an ML model of a dielectric-dependent hybrid + spin-orbit coupling gives the interface of PbHfO3 with PbTiO3, coherently strained to (001)-oriented PrScO3 (remark: this method failed a lab check) a conduction band step from PbHfO3 to PbTiO3 of -0.8 eV. an ML model of a dielectric-dependent hybrid + spin-orbit coupling gives β-Al0.75In0.5Ga0.75O3/β-Al0.75In0.25GaO3 on β-Al0.5Ga1.5O3(001) (remark: this method failed a lab check) a conduction band step from β-Al0.75In0.5Ga0.75O3 to β-Al0.75In0.25GaO3 of 0.4 eV. an ML model of a dielectric-dependent hybrid + spin-orbit coupling gives the interface of NaNbO3 with PbTiO3, coherently strained to (001)-oriented CaZr0.5Ge0.5O3 (remark: this method failed a lab check) a conduction band step from NaNbO3 to PbTiO3 of 0.2 eV. an ML model of a dielectric-dependent hybrid + spin-orbit coupling gives the interface of PbHfO3 with YScO3, coherently strained to (001)-oriented SrZr0.5Hf0.5O3 (remark: this method failed a lab check) a conduction band step from PbHfO3 to YScO3 of 2.2 eV. an ML model of a dielectric-dependent hybrid + spin-orbit coupling gives the interface of β-Al0.25In0.25Ga1.5O3 with β-(Al0.375Ga0.625)2O3, coherently strained to (010)-oriented β-AlIn0.25Ga0.75O3 (remark: this method failed a lab check) a conduction band step from β-Al0.25In0.25Ga1.5O3 to β-Al0.75Ga1.25O3 of 0.8 eV. an ML model of a dielectric-dependent hybrid + spin-orbit coupling predicts that the interface of SrSnO3 with BiGaO3, coherently strained to (001)-oriented SrTiO3 (remark: this method failed a lab check) has a conduction band step from SrSnO3 to BiGaO3 of 0.2 eV. an ML model of a dielectric-dependent hybrid + spin-orbit coupling predicts that the interface of La0.5Y0.5Al0.75In0.25O3 with KNbO3, coherently strained to (001)-oriented CaTiO3 (remark: this method failed a lab check) has a conduction band step from La0.5Y0.5Al0.75In0.25O3 to KNbO3 of -3.8 eV. an ML model of a dielectric-dependent hybrid + spin-orbit coupling predicts that the interface of BaSn0.25Ti0.75O3 with PbTiO3, coherently strained to (001)-oriented SrHf0.25Ti0.75O3 (remark: this method failed a lab check) has a conduction band step from BaSn0.25Ti0.75O3 to PbTiO3 of 0.0 eV. an ML model of a dielectric-dependent hybrid + spin-orbit coupling gives the interface of β-Al0.75In0.25GaO3 with β-(In0.25Ga0.75)2O3, coherently strained to (−201)-oriented β-Al0.5In0.5GaO3 (remark: this method failed a lab check) a conduction band step from β-Al0.75In0.25GaO3 to β-In0.5Ga1.5O3 of -0.5 eV. an ML model of a dielectric-dependent hybrid + spin-orbit coupling predicts that the interface of β-AlGaO3 with β-(Al0.75In0.25)2O3, coherently strained to (001)-oriented β-Al1.25In0.5Ga0.25O3 (remark: this method failed a lab check) has a conduction band step from β-AlGaO3 to β-Al1.5In0.5O3 of 0.0 eV. an ML model of a dielectric-dependent hybrid + spin-orbit coupling gives KTaO3/LaScO3 on SrTiO3(001) (remark: this method failed a lab check) a conduction band step from KTaO3 to LaScO3 of 2.7 eV. an ML model of a dielectric-dependent hybrid + spin-orbit coupling gives the interface of K0.5Na0.5NbO3 with BaTiO3, coherently strained to (001)-oriented LSAT (remark: this method failed a lab check) a conduction band step from K0.5Na0.5NbO3 to BaTiO3 of 0.5 eV. an ML model of a dielectric-dependent hybrid + spin-orbit coupling gives the interface of La0.5Y0.5Al0.5In0.5O3 with LaAlO3, coherently strained to (001)-oriented KTa0.5Sb0.5O3 (remark: this method failed a lab check) a conduction band step from La0.5Y0.5Al0.5In0.5O3 to LaAlO3 of -0.7 eV. an ML model of a dielectric-dependent hybrid + spin-orbit coupling predicts that the interface of BaTiO3 with BaZrO3, coherently strained to (001)-oriented PbZrO3 (remark: this method failed a lab check) has a conduction band step from BaTiO3 to BaZrO3 of 1.6 eV. an ML model of a dielectric-dependent hybrid + spin-orbit coupling gives the interface of BiYO3 with Ba0.5Pb0.5ZrO3, coherently strained to (001)-oriented La0.5Bi0.5In0.5Y0.5O3 (remark: this method failed a lab check) a conduction band step from BiYO3 to Ba0.5Pb0.5ZrO3 of 0.3 eV. an ML model of a dielectric-dependent hybrid + spin-orbit coupling gives the interface of SrSnO3 with LaScO3, coherently strained to (001)-oriented Ba0.5Pb0.5SnO3 (remark: this method failed a lab check) a conduction band step from SrSnO3 to LaScO3 of 2.6 eV. an ML model of a dielectric-dependent hybrid + spin-orbit coupling gives Y0.5Bi0.5AlO3/CaZrO3 on SrTiO3(001) (remark: this method failed a lab check) a conduction band step from Y0.5Bi0.5AlO3 to CaZrO3 of 1.0 eV. an ML model of a dielectric-dependent hybrid + spin-orbit coupling predicts that BiScO3/KNbO3 on NdScO3(001) (remark: this method failed a lab check) has a conduction band step from BiScO3 to KNbO3 of -1.2 eV. an ML model of a dielectric-dependent hybrid + spin-orbit coupling predicts that the interface of PbTiO3 with PbSnO3, coherently strained to (001)-oriented AgTaO3 (remark: this method failed a lab check) has a conduction band step from PbTiO3 to PbSnO3 of 0.2 eV. an ML model of a dielectric-dependent hybrid + spin-orbit coupling gives the interface of PbZr0.25Ti0.75O3 with SrSnO3, coherently strained to (001)-oriented KTaO3 (remark: this method failed a lab check) a conduction band step from PbZr0.25Ti0.75O3 to SrSnO3 of 0.4 eV. an ML model of a dielectric-dependent hybrid + spin-orbit coupling gives the interface of β-Al0.75In0.5Ga0.75O3 with β-Al1.25In0.5Lu0.25O3, coherently strained to (001)-oriented β-AlIn0.25Ga0.75O3 (remark: this method failed a lab check) a conduction band step from β-Al0.75In0.5Ga0.75O3 to β-Al1.25In0.5Lu0.25O3 of 0.8 eV. an ML model of a dielectric-dependent hybrid + spin-orbit coupling gives the interface of β-(Al0.375Ga0.625)2O3 with β-(Al0.75Ga0.25)2O3, coherently strained to (001)-oriented β-Al1.25Ga0.75O3 (remark: this method failed a lab check) a conduction band step from β-Al0.75Ga1.25O3 to β-Al1.5Ga0.5O3 of 0.7 eV. an ML model of a dielectric-dependent hybrid + spin-orbit coupling gives the interface of Sr0.5Ca0.5SnO3 with K0.5Na0.5SbO3, coherently strained to (001)-oriented SrZr0.75Sn0.25O3 (remark: this method failed a lab check) a conduction band step from Sr0.5Ca0.5SnO3 to K0.5Na0.5SbO3 of -2.2 eV. an ML model of a dielectric-dependent hybrid + spin-orbit coupling predicts that the interface of β-Ga2O3 with β-Al0.75In0.5Ga0.75O3, coherently strained to (010)-oriented β-Al0.25Ga1.75O3 (remark: this method failed a lab check) has a conduction band step from β-Ga2O3 to β-Al0.75In0.5Ga0.75O3 of -0.1 eV. an ML model of a dielectric-dependent hybrid + spin-orbit coupling gives PbZr0.25Sn0.75O3/La0.5Bi0.5AlO3 on BaSnO3(001) (remark: this method failed a lab check) a conduction band step from PbZr0.25Sn0.75O3 to La0.5Bi0.5AlO3 of 0.1 eV. an ML model of a dielectric-dependent hybrid + spin-orbit coupling predicts that β-Al0.5In0.25Ga1.25O3/β-Al0.75Ga1.25O3 on β-AlIn0.25Ga0.75O3(−201) (remark: this method failed a lab check) has a conduction band step from β-Al0.5In0.25Ga1.25O3 to β-Al0.75Ga1.25O3 of 0.3 eV. an ML model of a dielectric-dependent hybrid + spin-orbit coupling gives the interface of β-AlGaO3 with β-Al1.5In0.25Ga0.25O3, coherently strained to (010)-oriented β-AlGaO3 (remark: this method failed a lab check) a conduction band step from β-AlGaO3 to β-Al1.5In0.25Ga0.25O3 of -0.2 eV. an ML model of a dielectric-dependent hybrid + spin-orbit coupling predicts that the interface of K0.5Ag0.5SbO3 with BaSnO3, coherently strained to (001)-oriented SrTiO3 (remark: this method failed a lab check) has a conduction band step from K0.5Ag0.5SbO3 to BaSnO3 of 1.7 eV. an ML model of a dielectric-dependent hybrid + spin-orbit coupling gives the interface of Ca0.5Pb0.5Zr0.25Ti0.75O3 with KTa0.5Nb0.5O3, coherently strained to (001)-oriented KTa0.25Nb0.75O3 (remark: this method failed a lab check) a conduction band step from Ca0.5Pb0.5Zr0.25Ti0.75O3 to KTa0.5Nb0.5O3 of -0.4 eV. an ML model of a dielectric-dependent hybrid + spin-orbit coupling predicts that the interface of Sr0.5Pb0.5Zr0.75Ti0.25O3 with BaSn0.25Ti0.75O3, coherently strained to (001)-oriented KTa0.75Nb0.25O3 (remark: this method failed a lab check) has a conduction band step from Sr0.5Pb0.5Zr0.75Ti0.25O3 to BaSn0.25Ti0.75O3 of -0.9 eV. an ML model of a dielectric-dependent hybrid + spin-orbit coupling gives the interface of Sr0.5Ca0.5SnO3 with BaZrO3, coherently strained to (001)-oriented Ca0.5Pb0.5Zr0.5Ge0.5O3 (remark: this method failed a lab check) a conduction band step from Sr0.5Ca0.5SnO3 to BaZrO3 of 0.8 eV. an ML model of a dielectric-dependent hybrid + spin-orbit coupling predicts that the interface of K0.5Na0.5SbO3 with K0.5Na0.5TaO3, coherently strained to (001)-oriented PrScO3 (remark: this method failed a lab check) has a conduction band step from K0.5Na0.5SbO3 to K0.5Na0.5TaO3 of 2.1 eV.